ML estimates for real and hypothetical materials.

Sn2RhPr (Cmcm, no. 63), (041) surface plane; ML-r²SCAN; half the trace of the surface stress tensor (tensile positive): 1.6 N/m
caesium oxalate (Cs2C2O4) (P21/c, no. 14), point defect N_O; ML-HSE (remark: further charges may be stable); (0/-) charge transition level below the CBM: 2.7 eV
Sn3GaMg2 (P4/mmm, no. 123); ML-r²SCAN; imaginary part of the interband dielectric function at 5 eV: 2.1
GaSnLa3S7 (P63, no. 173); ML-r2SCAN and HSE06; thin-film piezo coefficient e31f (max.): 1.3 C m⁻²
Bi3SbS6 (P21/m); ML-r2SCAN+rVV10; vibrational contribution to the free energy at 200 K: -3 meV/atom
CaMg2Zn9 (R-3m); ML-r²SCAN; elastic anisotropy index Aᵁ: 0.20
CrInFe2Ru2 (P-4); ML-r²SCAN; elastic anisotropy index Aᵁ: 0.9
Al2Y2C (Cmcm, no. 63); ML-r²SCAN; bare intraband plasma frequency ħω_p: 3.1 eV
magnesium indium selenide (MgIn2Se4) (I-4, no. 82); ML-r2SCAN+rVV10 and r2SCAN; Froehlich coupling parameter of the electron polaron: 0.6
Zr2ZnSbOs2 (P2/m, no. 10); ML-r²SCAN; C11: 270 GPa
CoSc2B6 (Pbam, no. 55); ML-r²SCAN; imaginary part of the interband dielectric function at 2 eV: 15
RuSiS3 (R-3, no. 148); ML-r2SCAN+rVV10 and PBEsol+U; frequency ω of the strongest infrared-active mode: 490 cm⁻¹